Rough figures, taken from calculations and perturbed at random

{"formula": "α-Al2O3", "sg": "R-3c", "case": "single C atom replacing Al directly beside a single Cl atom replacing O", "xc": "approximate HSE06", "remark": "C_Al–Cl_O(-2) can rearrange into a lower defect; C_Al–Cl_O(-2) has rearranged away from the named sites; C_Al–Cl_O(-3) has rearranged away from the named sites; C_Al–Cl_O can rearrange into a lower defect", "-2/-3 ionization level above the VBM [eV]": 6.77}
{"formula": "3C-SiC", "case": "nearest-neighbour configuration of interstitial H and an extra H atom between lattice sites", "xc": "approximate HSE06", "energy of the +2/0 transition above the valence band top [eV]": 0.95}